Surrogate-model predictions

Task: estimate the surrogate r2SCAN+rVV10 result for a film of cubic Tl2PtCl6 (100) on orthorhombic Ba2ZnAs2 (010).
Answer: work of separation per unit area 0.57 J/m²